Surrogate-model predictions

estimated HSE06 gives a Ca atom occupying a Hf site paired with a Fe atom occupying a Hf site in monoclinic HfO2 (P21/c) (remark: shallow levels aren't counted) a position of the -3/-4 level above the VBM of 3.94 eV.

ML-HSE06 predicts that a nearest-neighbor pair of a Li interstitial and a vacant Si site in 4H-SiC (remark: shallow levels aren't counted) has a -1/-2 level relative to the VBM of 2.04 eV.

estimated HSE06 predicts that the complex formed by a chlorine interstitial and a vanadium interstitial in wurtzite BeO (remark: shallow levels aren't counted) has a transition level (+4/+3) above E_v of 1.82 eV.

ML-estimated HSE06 predicts that Be at a site normally held by Ga immediately neighbouring the Re-on-Ga substitution in wurtzite GaN (remark: shallow levels aren't counted) has a E(0/-1) − E_VBM of 2.97 eV.

ML-HSE06 predicts that an As_O substitution next to an O_i interstitial in alpha-quartz SiO2 (P3221) (remark: shallow levels aren't counted) has a transition level above valence band (-1/-3) of 6.46 eV.

ML-estimated HSE06 gives As on O's site next to Cl on O's site in monoclinic ZrO2 (remark: shallow levels aren't counted) a +4/+3 charge-state transition energy above the VBM of 2.03 eV.

ML-predicted HSE06 predicts that a complex of Be substituting for Sc and a Ti atom occupying a Sc site in bixbyite Sc2O3 (remark: shallow levels aren't counted) has a (-1/-2) level measured from the valence band maximum of 5.11 eV.

ML-HSE06 predicts that Mn at a Si site paired with Sn on the Ge site in zinc-blende SiGe (an ordered alloy) (remark: shallow levels aren't counted) has a E(+1/0) − E_VBM of 0.17 eV.

surrogate HSE06 gives Zr at a Ga site beside Ag replacing a Ga atom in beta-Ga2O3 (C2/m) (remark: shallow levels aren't counted) a ε(+2/+1) above the valence band maximum of 0.31 eV.

ML-HSE06 predicts that Ge substituting for Si next to a Mg atom occupying a Si site in diamond cubic Si (Fd-3m) (remark: shallow levels aren't counted) has a ε(-1/-2) above the valence band maximum of 0.73 eV.

ML-predicted HSE06 gives substitutional Ga on the As site adjacent to a single Zr atom replacing Ga in zinc-blende GaAs (remark: shallow levels aren't counted) a 0/-1 thermodynamic level (from VBM) of 0.42 eV.

estimated HSE06 predicts that the B_Si-C_Si pair in β-Si3N4 (remark: shallow levels aren't counted) has a ε(-2/-3) above the valence band maximum of 4.65 eV.

ML-estimated HSE06 gives a complex of sulfur substituting for arsenic and a carbon interstitial in zinc-blende BAs (remark: shallow levels aren't counted) an energy of the +1/-1 transition above the valence band top of 1.49 eV.

ML-predicted HSE06 predicts that Sr substituting for Cu beside C substituting for O in Cu2O (Pn-3m) (remark: shallow levels aren't counted) has a +1/0 thermodynamic level (from VBM) of 0.4 eV.

ML-HSE06 gives substitutional Zn on the Zr site immediately neighbouring substitutional Se on the O site in zircon (ZrSiO4) (remark: shallow levels aren't counted) a position of the +2/+1 level above the VBM of 1.07 eV.

ML-HSE06 predicts that W at a site normally held by Hf with Ca on the Hf sublattice as its nearest neighbour in HfZrO4 (Pc) (an ordered alloy) (remark: shallow levels aren't counted) has a thermodynamic -1/-2 level above the valence band of 3.85 eV.

ML-predicted HSE06 gives the nearest-neighbour configuration of the Na_i defect and substitutional Na on the In site in crystalline InGaZnO4, with Ga and Zn ordered in rows (remark: shallow levels aren't counted) a +1/0 level relative to the VBM of 0.29 eV.

estimated HSE06 predicts that C on W's site next to I on S's site in bulk 2H-WS2 (remark: shallow levels aren't counted) has a transition level above valence band (0/-1) of 0.53 eV.

surrogate HSE06 predicts that chlorine at a nitrogen site paired with a silicon atom occupying a nitrogen site in cubic BN (remark: shallow levels aren't counted) has a thermodynamic charge transition level (+2/+1) from the valence band of 0.94 eV.

ML-predicted HSE06 predicts that Fe on Sr's site next to Mo on Ti's site in tetragonal SrTiO3 (I4/mcm) (remark: shallow levels aren't counted) has a 0/-1 level, VBM-referenced of 3.18 eV.

ML-estimated HSE06 predicts that a complex of an interstitial Ni atom and the C_i defect at nearest-neighbour separation in diamond-cubic Ge (Fd-3m) (remark: shallow levels aren't counted) has a 0/-1 level, VBM-referenced of 0.65 eV.

estimated HSE06 gives Cd on La's site next to Zr on La's site in hexagonal La2O3 (remark: shallow levels aren't counted) a +2/+1 level relative to the VBM of 0.6 eV.

surrogate HSE06 predicts that a complex of an extra, interstitial Co atom and an extra, interstitial H atom in zinc-blende InP (remark: shallow levels aren't counted) has a +2/0 thermodynamic level (from VBM) of 0.78 eV.

ML-predicted HSE06 predicts that a single S atom replacing N and substitutional W on the Al site side by side in wurtzite AlN (P63mc) (remark: shallow levels aren't counted) has a +2/+1 ionization level above the VBM of 3.07 eV.

ML-predicted HSE06 predicts that interstitial Cu adjacent to the B-on-Ce substitution in ceria (CeO2) (remark: shallow levels aren't counted) has a ε(0/-1) above the valence band maximum of 3.04 eV.

surrogate HSE06 predicts that the Mn-on-Ge substitution adjacent to As occupying one Ge site in rutile GeO2 (P42/mnm) (remark: shallow levels aren't counted) has a transition level above valence band (+2/+1) of 0.82 eV.

ML-HSE06 gives interstitial O next to one Sc atom in place of a host Al atom in α-Al2O3 (R-3c) (remark: shallow levels aren't counted) a ε(+1/0) − E_V of 1.2 eV.

ML-predicted HSE06 predicts that a nearest-neighbor pair of interstitial potassium and substitutional zinc on the titanium sublattice in anatase TiO2 (remark: shallow levels aren't counted) has a E(+2/+1) − E_VBM of 0.62 eV.

estimated HSE06 gives one N atom in place of a host O atom paired with Na at a site normally held by Si at nearest-neighbour distance in hafnon, HfSiO4 (remark: shallow levels aren't counted) a transition level for -1/-2 relative to the VBM of 2.92 eV.

ML-predicted HSE06 predicts that titanium replacing a magnesium atom next to titanium at a magnesium site in B1 MgO (remark: shallow levels aren't counted) has a transition level above valence band (+1/0) of 5.03 eV.

ML-predicted HSE06 predicts that the Se monovacancy as a nearest neighbour of the Co_i defect in 2H-WSe2 (P63/mmc) (remark: shallow levels aren't counted) has a ε(0/-1) referenced to the valence band edge of 1.17 eV.

surrogate HSE06 gives a vacancy left by a missing S atom and Ge substituting for Mo on neighbouring sites in molybdenite (MoS2) (P63/mmc) (remark: shallow levels aren't counted) a ε(0/-1) above the valence band maximum of 0.14 eV.